rhombohedral NaRhO2 in R-3m, interstitial Rh (Rh_i)
functional: ML-r²SCAN with HSE06 band edges
remark: further charges may be stable
donor level (+1/0) above Ev: 1.5 eV

orthorhombic CaSiN2 in Cmce, substitutional S on the N site (S_N)
functional: ML-r²SCAN with HSE06 band edges
remark: further charges may be stable
donor level (+1/0) above Ev: 3.5 eV